{"formula": "Ba2CoRhO6", "sg": "No. 87", "xc": "ML-r2SCAN+U", "intraband plasma frequency [eV]": 1.6}
{"formula": "ScCo2In5", "sg": "No. 71", "xc": "ML-DFT-r2SCAN", "intraband plasma frequency [eV]": 2.6}
{"formula": "CaPt2Ga", "sg": "R-3m", "xc": "ML-DFT-r2SCAN", "intraband plasma frequency [eV]": 5.0}
{"formula": "Nb3Si2NiPt15", "sg": "No. 1", "xc": "ML-DFT-r2SCAN", "intraband plasma frequency [eV]": 2.2}
{"formula": "RhCu2Al", "sg": "No. 62", "xc": "ML-DFT-r2SCAN", "intraband plasma frequency [eV]": 4.3}
{"formula": "Sr2ZnSi3", "sg": "Pmm2", "xc": "ML-DFT-r2SCAN", "intraband plasma frequency [eV]": 3.6}
{"formula": "Sr2Y4Sb3Ir3O9", "sg": "No. 164", "xc": "ML-r2SCAN+rVV10", "intraband plasma frequency [eV]": 2.9}
{"formula": "HfBi9Sb", "sg": "No. 47", "xc": "ML-r2SCAN+rVV10", "intraband plasma frequency [eV]": 4.5}
{"formula": "YPd4Cu", "sg": "No. 139", "xc": "ML-DFT-r2SCAN", "intraband plasma frequency [eV]": 4.2}
{"formula": "Y2Sc3Sn4", "sg": "P21/c", "xc": "ML-DFT-r2SCAN", "intraband plasma frequency [eV]": 1.7}
{"formula": "Ti6SiBi2", "sg": "No. 1", "xc": "ML-DFT-r2SCAN", "intraband plasma frequency [eV]": 1.1}
{"formula": "Hf4Zn2In5", "sg": "P2/m", "xc": "ML-DFT-r2SCAN", "intraband plasma frequency [eV]": 2.8}
{"formula": "GdGa", "sg": "No. 63", "xc": "ML-DFT-r2SCAN", "intraband plasma frequency [eV]": 3.0}
{"formula": "HfZrMo2N", "sg": "No. 8", "xc": "ML-r2SCAN, from the Fermi surface", "average Drude plasma frequency [eV]": 3.8}
{"formula": "LaZr14Ir3", "sg": "No. 141", "xc": "ML-DFT-r2SCAN", "intraband plasma frequency [eV]": 1.9}
{"formula": "Sr3Pd2Ag4", "sg": "No. 12", "xc": "ML-DFT-r2SCAN", "intraband plasma frequency [eV]": 4.3}
{"formula": "Ba10Ag18Sn3Au5", "sg": "No. 157", "xc": "ML-DFT-r2SCAN", "intraband plasma frequency [eV]": 2.2}
{"formula": "ScRh3P2", "sg": "No. 12", "xc": "ML-DFT-r2SCAN", "intraband plasma frequency [eV]": 2.2}
{"formula": "Ca2SbO2W2", "sg": "No. 12", "xc": "ML-DFT-r2SCAN", "intraband plasma frequency [eV]": 3.0}
{"formula": "Mn2Pd8Pt", "sg": "No. 12", "xc": "ML-DFT-r2SCAN", "intraband plasma frequency [eV]": 3.3}
{"formula": "Ba2La3Zn5Ga4Ge5", "sg": "No. 149", "xc": "ML-DFT-r2SCAN", "intraband plasma frequency [eV]": 2.7}
{"formula": "Nb4GaAl", "sg": "P4/mcc", "xc": "ML-DFT-r2SCAN", "intraband plasma frequency [eV]": 3.3}
{"formula": "Zr4N", "sg": "No. 64", "xc": "ML-DFT-r2SCAN", "r2SCAN plasma frequency [eV]": 2.6}
{"formula": "Sc3Co5", "sg": "No. 123", "xc": "ML-DFT-r2SCAN", "intraband plasma frequency [eV]": 3.6}